compound	symmetry	functional	stiffness matrix element C33 [GPa]
monoclinic Nb2Se4Si	P2_1/c, monoclinic	ML-r²SCAN+rVV10	69
Hg4SiO4	C2/c	ML-r²SCAN+rVV10	85
orthorhombic CoTi4Y	Pmma, orthorhombic	ML-r²SCAN	156
Ti3Mn8ZnAg9Au3	Cmmm	ML-r²SCAN	138
Si3As3W10C2	P-62m	ML-r²SCAN	407
orthorhombic GaNi5P5Ti5	Immm, orthorhombic	ML-r²SCAN	326
monoclinic CCoIrS4Sc	P2_1/c, monoclinic	ML-r²SCAN	173
monoclinic Al3Ru5	C2/m, monoclinic	ML-r²SCAN	408
rhombohedral Al2CaGeO6	R-3, rhombohedral	ML-r²SCAN	176
LaMgPd2As2	P-3m1	ML-r²SCAN	124
Zn3Ga2Se6	R3	ML-r²SCAN+rVV10	94
hexagonal FeIr6Si4	P-6m2, hexagonal	ML-r²SCAN	379
rhombohedral Ac2Cu2Fe2I2O15	R32, rhombohedral	ML-r²SCAN	166
hexagonal LaNi6Sr2	P-62m, hexagonal	ML-r²SCAN	104
hexagonal Mg15Zn	P-6m2, hexagonal	ML-r²SCAN	79
tetragonal C3LaTiZr	P-4m2, tetragonal	ML-r²SCAN	256
orthorhombic Bi2Co6O15W	Pbca, orthorhombic	ML-r²SCAN	226
CuP2Se6	C2	ML-r²SCAN+rVV10	31
monoclinic Al2Ga2Ru3	C2/m, monoclinic	ML-r²SCAN	309
tetragonal AuCuMnTa	I-4m2, tetragonal	ML-r²SCAN	212
tetragonal Ca2Ni3PdSi4	P-4m2, tetragonal	ML-r²SCAN	181
tetragonal SeSr2Zn	P4/mmm, tetragonal	ML-r²SCAN	67
hexagonal AgAl2AuTi6Zr6	P-6m2, hexagonal	ML-r²SCAN	172
triclinic Br4F12GePd2Sn	P-1, triclinic	ML-r²SCAN+U	43
Y3ZrAg4	Cmmm	ML-r²SCAN	111
orthorhombic Ag2SiTe3	Imm2, orthorhombic	ML-r²SCAN	61
tetragonal AsPd5Pt	P4/mmm, tetragonal	ML-r²SCAN	239
triclinic AuHo3S6	P-1, triclinic	ML-r²SCAN	114
monoclinic FH6Mo8OP	P2_1, monoclinic	ML-r²SCAN+rVV10	205
Ca2Ga3As	Cm	ML-r²SCAN	99
monoclinic Ag2O3Zr	C2/m, monoclinic	ML-r²SCAN+rVV10	152
orthorhombic GaRhY	Pnma, orthorhombic	ML-r²SCAN	155